Q: What does ML-DFT-r2SCAN give for trigonal scandium orthotantalate [No. 156]?
A: The predicted minimum vertical gap between the valence and conduction bands is 4.17 eV.

Q: What does ML-DFT-HSE06 give for tetragonal RuFeGe3 [No. 116]?
A: The predicted minimum vertical gap between the valence and conduction bands is 0.83 eV.

Task: estimate the ML-DFT-HSE06 result for hexagonal BiCo2TaScAs [No. 174].
Answer: predicted minimum vertical gap between the valence and conduction bands 1.38 eV

Task: estimate the ML-r²SCAN+rVV10 result for cubic AlNa2IO6 [No. 225].
Answer: predicted minimum vertical gap between the valence and conduction bands 1.85 eV

Q: What does ML-DFT-HSE06 give for monoclinic TiSrP2O8 [No. 12]?
A: The predicted minimum vertical gap between the valence and conduction bands is 4.37 eV.

Q: What does ML-r²SCAN+rVV10 give for triclinic C16H22CaN4O8 [No. 2]?
A: The predicted minimum vertical gap between the valence and conduction bands is 3.16 eV.

Task: estimate the ML-DFT-r2SCAN result for rhombohedral Cs2BeC2O6 [No. 166].
Answer: predicted minimum vertical gap between the valence and conduction bands 5.02 eV

Task: estimate the ML-r²SCAN+rVV10 result for orthorhombic NbLa2O4 [No. 40].
Answer: predicted minimum vertical gap between the valence and conduction bands 0.72 eV

Q: What does ML-DFT-r2SCAN give for monoclinic Al2MgSrSi2N6 [No. 7]?
A: The predicted minimum vertical gap between the valence and conduction bands is 4.16 eV.

Q: What does ML-DFT-HSE06 give for tetragonal AgRbC2 [No. 127]?
A: The predicted minimum vertical gap between the valence and conduction bands is 3.62 eV.

Q: What does ML-r²SCAN+U give for Sr5Mn5O14 [Ama2]?
A: The predicted minimum vertical gap between the valence and conduction bands is 1.22 eV.

Q: What does ML-B3LYP give for Cu2SiS3 [Cc]?
A: The predicted minimum vertical gap between the valence and conduction bands is 2.56 eV.

Task: estimate the ML-DFT-r2SCAN result for tetragonal Mg2KCs2F7 [No. 139].
Answer: predicted minimum vertical gap between the valence and conduction bands 7.59 eV

Q: What does ML-DFT-r2SCAN give for orthorhombic Li3NaSi3B9S2 [No. 55]?
A: The predicted minimum vertical gap between the valence and conduction bands is 1.57 eV.

Q: What does ML-r²SCAN+rVV10 give for rhombohedral FeLi3Se3Cl [No. 160]?
A: The predicted minimum vertical gap between the valence and conduction bands is 0.55 eV.

Q: What does ML-DFT-HSE06 give for triclinic IrBiBa2Se6 [No. 2]?
A: The predicted minimum vertical gap between the valence and conduction bands is 1.04 eV.

Task: estimate the ML-DFT-HSE06 result for orthorhombic zinc selenite [No. 62].
Answer: predicted minimum vertical gap between the valence and conduction bands 5.43 eV

Task: estimate the ML-DFT-HSE06 result for Sb4Te3S3 [Cm].
Answer: predicted minimum vertical gap between the valence and conduction bands 0.64 eV

Q: What does ML-GW (G₀W₀@r²SCAN) give for trigonal TiSiO3 [No. 162]?
A: The predicted minimum vertical gap between the valence and conduction bands is 1.66 eV.

Task: estimate the ML-r²SCAN+U result for monoclinic TcVTiRaP2O12 [No. 15].
Answer: predicted minimum vertical gap between the valence and conduction bands 0.88 eV

Q: What does ML-DFT-HSE06 give for trigonal ZnBeMg4As2N2 [No. 156]?
A: The predicted minimum vertical gap between the valence and conduction bands is 1.73 eV.

Q: What does ML-r²SCAN+U+rVV10 give for orthorhombic MnCa2NaCl2F6 [No. 55]?
A: The predicted minimum vertical gap between the valence and conduction bands is 1.76 eV.

Task: estimate the ML-r²SCAN+U result for tetragonal CuK6F8 [No. 139].
Answer: predicted minimum vertical gap between the valence and conduction bands 2.35 eV

Q: What does ML-DFT-HSE06 give for rhombohedral TiZrCe4PoO14 [No. 160]?
A: The predicted minimum vertical gap between the valence and conduction bands is 2.95 eV.

Q: What does ML-DFT-HSE06 give for triclinic Zn2Si2B6PbO16 [No. 2]?
A: The predicted minimum vertical gap between the valence and conduction bands is 5.96 eV.

Q: What does ML-r²SCAN+U give for Sc2Mn5Fe2Te2O18 [Immm]?
A: The predicted minimum vertical gap between the valence and conduction bands is 1.07 eV.

Q: What does ML-HSE06+D3 give for Mn5SeS4 [Ccce]?
A: The predicted minimum vertical gap between the valence and conduction bands is 2.65 eV.

Q: What does ML-DFT-HSE06 give for Zr2S5 [Pbam]?
A: The predicted minimum vertical gap between the valence and conduction bands is 1.77 eV.

Q: What does ML-DFT-HSE06 give for LaLuSe3 [Cmcm]?
A: The predicted minimum vertical gap between the valence and conduction bands is 1.45 eV.

Task: estimate the ML-DFT-HSE06 result for orthorhombic AgTaO7S2 [No. 63].
Answer: predicted minimum vertical gap between the valence and conduction bands 3.60 eV

Task: estimate the ML-r²SCAN+rVV10 result for rhombohedral AgNa3Te2 [No. 167].
Answer: predicted minimum vertical gap between the valence and conduction bands 2.44 eV

Q: What does ML-DFT-HSE06 give for monoclinic SnZnCaS4 [No. 10]?
A: The predicted minimum vertical gap between the valence and conduction bands is 1.50 eV.